Predictions of a model fitted to DFT for possibly hypothetical materials (not simulated directly):

At the ML-DFT-r2SCAN level, a (021)-oriented Zr2Rh2Cu surface (space group C2/c) shows a surface energy per unit area of 1.8 J/m².

According to ML-DFT-r2SCAN, Ti4SiBa2 (space group Cmcm) has a modulus of rigidity (G) of 18 GPa.

According to ML-DFT-r2SCAN, a (112)-oriented SrMgO2 surface (space group P4/mmm) has an ionization energy of 3.7 eV.

According to ML-r²SCAN+rVV10, Ta3Ag9TeSe9S2 (space group P21) (temperature: 300) has an average LTC at 300 K excluding isotope scattering, from r2SCAN Boltzmann transport calculations of 0.5 W/mK.

At the ML-r²SCAN+rVV10 level, Cs7LiPb8 (space group Pa-3) shows an electron effective mass m* of 0.9 m_0.

At the ML-DFT-r2SCAN level, Pd5SnSi (space group P4/mmm) shows a bulk modulus K of 171 GPa.

At the ML model of the study of adsorption in HSE06 (starting from r²SCAN+rVV10's structures) level, a (3-1-21)-oriented K8Ag4GeSe3Cl14 surface (space group R3) shows a CO adsorption energy (HSE06) of -0.3 eV.

According to ML-DFT-HSE06, NbCrB3 (space group Fd-3m) has an estimated electronic band gap of 0.0 eV.

According to ML-r²SCAN+rVV10, α-Al (100) on a benitoite-type BaTiSi3O9 (11-20) substrate (remark: this method failed a lab check) has a separation work of 1.2 J/m².

At the ML-DFT-r2SCAN level, LaMgSiOx glass (La:Mg:Si = 48:47:5) (remark: a learned potential made the glass) shows an E_form of -3.2 eV per atom.

According to ML-r²SCAN with HSE06's shift, AlTaBiOx glass (Al:Ta:Bi = 53:37:10) (remark: a learned potential made the glass; this method failed a lab check) has an estimated E_g (Tauc) of 4.7 eV.

At the ML-r²SCAN+rVV10 level, P63/mmc Sr(0001) on R-3m KLaO2(0001) (remark: this method failed a lab check) shows a separation work of 0.1 J/m².